Neural-network predictions for materials that may not exist (not calculations):

ML-r2SCAN meta-GGA run on Ba15Ca3Ag6Pt3N7 [#149] finished: cohesive energy with spin-orbit coupling = 3.6 eV/atom
ML-r2SCAN meta-GGA run on K4Mo5O17 [#2] finished: cohesive energy with spin-orbit coupling = 5.3 eV/atom